Estimated by a model fitted to DFT

I4/mmm HfH2(101) on Pm-3m CsPbF3(100) by ML-r2SCAN+rVV10 (remark: this method failed a lab check: work of separation) → work of separation 0.73 J/m²